crystal & symmetry & system & theory & remark & result \\
\hline
AlAs0.125P0.75Sb0.125/Si heterostructure on a (001) Si0.875Ge0.125 substrate & - & - & ML-HSE06+SOC & this method failed a lab check & valence band step from Si to AlAs0.125P0.75Sb0.125 -0.11 eV \\
Ho3GaPd2W8S22 & Cmc21 & - & ML-r2SCAN and HSE06 & - & static dielectric constant 11.7 \\
TaRh3–4H-SiC (0001) interface & - & - & ML-r2SCAN with HSE06 band edges & this method failed a lab check & Φ_Bn 1.72 eV \\
Ag2GeO3 (001)/La3TaO7 (100) heterojunction & - & - & ML-r2SCAN+rVV10 with HSE06 band edges & - & valence band step from La3TaO7 to Ag2GeO3 0.55 eV \\
Cs2AsF7 & C2/c & (10-1) surface, from the bulk band edges & ML-r²SCAN & - & ionization potential (IP) 7.75 eV \\
Mg6Co8Ni6Sn & I-4m2 & - & ML-r²SCAN & - & elastic shear modulus 57 GPa \\
Sb2Si2O7 & P-1, no. 2 & - & ML-r²SCAN & - & bulk modulus 28.5 GPa \\
HgZn2SeS2 & Cmc2_1, no. 36 & S-site vacancy & ML-DD-RSH-CAM & further charges may be stable & (+1/0) donor level above the valence band 1.35 eV \\